A fitted model's guesses for possibly hypothetical materials

formula  symmetry  method  mean free-carrier plasma frequency ω_pl [eV]
PrPa₂Ni₃  Cmcm  ML-r2SCAN, from the Fermi surface  2.85